Values estimated by a neural network.

Crystal, Symmetry, Case, Functional, Result
RbCd(CO3)I, P-6c2, -, ML-r2SCAN meta-GGA, hole effective mass m_h* 2.98 mₑ
HfAg2Sn2OF12, R-3c, -, ML-r2SCAN meta-GGA, hole effective mass m_h* 18.5 mₑ
La6O8Se, R-3, -, ML-r2SCAN meta-GGA, hole effective mass m_h* 3.4 mₑ
Ga6Te3As2Se3, P-3, carriers: both, "ML-HSE06 with spin-orbit coupling where it matters, averaged at 300 K, over all directions", average effective mass of holes with the HSE06 hybrid functional 0.66 mₑ
Hg9O2F14, P-3, -, ML-r²SCAN+rVV10, hole effective mass m_h* 5.6 mₑ
HFeW2O8, C2/c, -, ML-r²SCAN+U, hole effective mass m_h* 4.8 mₑ
Ba8Pd2Se5S3, P63/mmc, -, ML-r²SCAN+rVV10, hole effective mass m_h* 1.22 mₑ
ScNbAsS6, P-1, -, ML-r2SCAN meta-GGA, hole effective mass m_h* 2.79 mₑ
C14H14S2, P21/c, -, ML-r²SCAN+rVV10, hole effective mass m_h* 5.0 mₑ
TiSiBr2F6, P21/c, -, ML-r²SCAN+rVV10, hole effective mass m_h* 6.7 mₑ
NaLi11P4, P3m1, -, ML-r²SCAN+rVV10, hole effective mass m_h* 0.77 mₑ
CaNi9O10, P-1, -, ML-r²SCAN+U, hole effective mass m_h* 2.59 mₑ
CsYZnS3, Cmcm, -, ML-HSE06 + SOC, hole effective mass m_h* 0.94 mₑ
Sr4Nd2Cd3Se10, Cmc21, -, ML-r²SCAN+rVV10, hole effective mass m_h* 1.08 mₑ
Zn2Cu4Ge7Te6S12, Cc, -, "ML-HSE06 with spin-orbit coupling where it matters, averaged at 300 K, over all directions", average effective mass of holes with the HSE06 hybrid functional 0.85 mₑ
KS3Cl, Pmna, -, ML-r²SCAN+rVV10, hole effective mass m_h* 2.18 mₑ
Bi2SnO5, Pnma, -, "ML-r²SCAN+rVV10, averaged at 300 K", direction-averaged hole mass 2.07 mₑ
MgSc2VRe2Se8, I-42d, -, ML-r²SCAN+rVV10, hole effective mass m_h* 3.5 mₑ
Al(CH3)2F4·2NH3, Cmce, -, ML-r²SCAN+rVV10, hole effective mass m_h* 7.9 mₑ
FrNa2LiHgI6, Cm, -, ML-r²SCAN+rVV10, hole effective mass m_h* 1.68 mₑ
La2Gd2ZrTiCu2O12, Cm, -, ML-r²SCAN+U, hole effective mass m_h* 1.52 mₑ
NaYb7Cl7F8, P4/nmm, -, ML-r2SCAN meta-GGA, hole effective mass m_h* 48 mₑ
SrLi2Cu2Ag2F10, C2/c, -, ML-r2SCAN meta-GGA, hole effective mass m_h* 16.8 mₑ
ZnBe4S5, I-4, carriers: holes, "ML-HSE06 with spin-orbit coupling where it matters, averaged at 300 K, over all directions", average effective mass of holes with the HSE06 hybrid functional 0.72 mₑ
HfNb2O7, Cm, -, ML-r²SCAN+rVV10, hole effective mass m_h* 3.7 mₑ
K3La2BiSe6, Cc, -, ML-r²SCAN+rVV10, hole effective mass m_h* 2.71 mₑ
Cu2(SeO3)F2, Pnma, -, ML-r²SCAN+U, hole effective mass m_h* 7.8 mₑ
Cs4K3RbBi4Te4, F-43m, -, ML-r²SCAN+rVV10, hole effective mass m_h* 2.68 mₑ
C11H15NO3, P-1, -, ML-r²SCAN+rVV10, hole effective mass m_h* 9.7 mₑ
CsTlBeF6, P42nm, -, ML-r2SCAN meta-GGA, hole effective mass m_h* 5.5 mₑ
HfPbZrO6, P42nm, -, ML-r2SCAN meta-GGA, hole effective mass m_h* 1.86 mₑ
RaICl5, Immm, -, ML-r²SCAN+rVV10, hole effective mass m_h* 1.84 mₑ